{"formula": "purple plague/aluminum nitride (0001)", "xc": "ML-r2SCAN", "interface energy [J/m²]": 2.00}
{"formula": "Pm-3n Mo3Ga(110) on F-43m BAs(111)B", "xc": "ML-r2SCAN+rVV10 with HSE06 band edges", "remark": "this method failed a lab check", "electron barrier [eV]": 1.27}